To the reader: each result here is what a machine-learned model estimates the named functional would give, not a calculation or measurement. Some random noise has been added.

With the surrogate HSE06 functional, the total complex binding energy (summed formation energies of the neutral constituents minus that of the neutral cluster) for a vacant site bordered by one Bi and one C in substitutional positions in germanium works out to about 2.18 eV.
The surrogate r2SCAN number for the segregation energy per atom (most stable interface position minus a position inside the semiconductor) of the N-on-Si substitution at the boundary between Si(110) and a film of Au (fcc) (remark: an idealized interface) is -2.23 eV.
Evaluating the best-site segregation energy for the Cl interstitial at the junction of PtGe2 and Si(110) (remark: an idealized interface) with surrogate r2SCAN gives about -3.5 eV.
Note that the surrogate HSE06 stepwise interstitial binding energy for an extra Zn atom between lattice sites held at a cluster of four P substituted next to a vacancy in Ge (remark: all defects neutral) is 4.21 eV.
In the case of wurtzite GaN with a vacancy on the N sublattice sitting right next to Sc occupying one Ga site, the pair binding energy (neutral charge states, negative if unbound) from surrogate HSE06 is 0.9 eV.
For the relaxed adhesion energy (work per area to split the interface, minimized over which surface keeps the impurity) for N-ended Ta2N(-12-11) (ε-Fe2N structure) coated with Ta(110), with N at 2.9 atoms per nm² at the boundary (remark: this method has passed no lab check, and failed one on pairs that react), the surrogate r2SCAN+rVV10 value is about 4.31 J/m².
System: the 1NN complex of one Ti atom in an interstitial position with Ru substituting for B in cubic BN; functional: surrogate HSE06; neutral-pair binding energy: 1.17 eV.
Estimated work of adhesion (energy per area to part the interface into relaxed surfaces, leaving the impurity where the energy is lower) for Al(111) deposited over Cl impurities at 1.3e15 cm⁻² on Al-ended aluminium diboride-type AlB2(0001) (remark: this method has passed no lab check, and failed one on pairs that react) (surrogate r2SCAN+rVV10): 0.3 J/m².
At the surrogate HSE06 level, the pair dissociation energy (energy needed to split the neutral pair into isolated neutral defects) for the C interstitial next to the vanadium-on-Y substitution in bixbyite Y2O3 is 4.88 eV.
For Ni(001) on rutile-type TiO2(110) with 1.2e15 Al atoms per square centimetre between them (remark: not checked against measurements), the relaxed work of adhesion at the surrogate r2SCAN level of theory is 2.0 J/m².
The entry for the nearest-neighbour configuration of substitutional Zn on the Si site and one Ag atom in an interstitial position in hafnon, HfSiO4 records the surrogate HSE06 pairing energy (isolated neutral defects minus neutral pair, positive if bound) as about 6.4 eV.
Note on one Sc atom in an interstitial position and the S_i defect in adjacent positions in the zinc-blende BAs lattice: pair binding strength (energy by which the neutral pair lies below its separate neutral constituents) with surrogate HSE06 is 2.4 eV.
The complex binding energy (sum of the two neutral formation energies minus that of the neutral pair) that surrogate HSE06 assigns to a defect pair in HfO2 (P21/c) with a single O vacancy next to Re substituting for Hf is about 2.9 eV.
